Properties predicted by machine learning (not simulated directly):

| Formula | Space group | Functional | Estimated band gap [eV] |
|---|---|---|---|
| AcNO4 | P2/c | ML-DFT-HSE06 | 4.67 |